amorphous Al0.39Sr0.33Si0.28O1.48 | ML-r2SCAN (remark: a learned potential made the glass) | ΔE_form -3.18 eV/atom
tetragonal Mn2GaPo (space group No. 139) | ML-r2SCAN | estimated bandgap energy 0.00 eV
cubic Zn4Al6O12Se (space group No. 217), (100) surface, from the bulk band edges | ML-r2SCAN | valence band maximum below the vacuum level 7.95 eV
tetragonal SrMgSbF (space group No. 129), carbon incorporated on the antimony sublattice | ML-HSE06 (remark: further charges may be stable) | ε(−/0) − Ev 0.79 eV
cubic Hf-Rh-Cu compound HfRhCu4 (space group No. 216), (110) surface | ML-r2SCAN | r²SCAN ΔE_ads(Cl) -2.31 eV
ZrTa2O7 (space group Pnna) | ML-r²SCAN+rVV10 | formation enthalpy -3.31 eV/atom
orthorhombic ruthenium palladium oxide Ru7PdO16 (space group No. 71), Pd–Ru antisite pair, charge: 0 | ML-r2SCAN | swap energy ΔE_swap for two nearby atoms 0.10 eV
rhombohedral V-Ni-Rh compound V4Ni3Rh (space group No. 166) | ML-r2SCAN | formation enthalpy -0.19 eV/atom
amorphous barium lutetium boron oxynitride (Lu/(Ba+Lu+B) = 0.28, B/(Ba+Lu+B) = 0.15, N/(N+O) = 0.47) | ML-r²SCAN with HSE06's shift (remark: a learned potential made the glass; this method failed a lab check) | estimated Tauc gap energy ET 2.70 eV
amorphous Fe0.71La0.23C0.06 | ML-r2SCAN (remark: a learned potential made the glass) | per-atom formation energy 0.15 eV/atom
tetragonal LaZnPO (space group No. 129) | ML-r²SCAN+rVV10 | lattice contribution to the thermal conductivity at 300 K (directional average, single isotope per element, r2SCAN + BTE) 9.1 W/m·K
MgMo on amorphous HfO2 with 2 O/nm² between them | ML-r2SCAN (remark: a learned potential made the glass) | unrelaxed work of separation 2.72 J/m2
orthorhombic calcium thioaluminate (CaAl2S4) (space group No. 66), neutral aluminum vacancy defect, Al-rich | ML-r2SCAN | E_f 6.31 eV
CaHf0.75Sn0.25O3/BiGa0.75In0.25O3 on NaTa0.25Sb0.75O3(001) | an ML model of a dielectric-dependent hybrid+SOC (remark: this method failed a lab check) | Ev(first layer) - Ev(second layer) -1.44 eV
SbZr on top of a-HfO2 | ML-r2SCAN (remark: a learned potential made the glass; this method failed a lab check) | gate electrode EWF 3.70 eV
rhombohedral RbNdO2(0001)/rhombohedral NaTmS2(10-11) junction | ML-r²SCAN+rVV10 (remark: this method failed a lab check) | interfacial work of separation 0.28 J/m2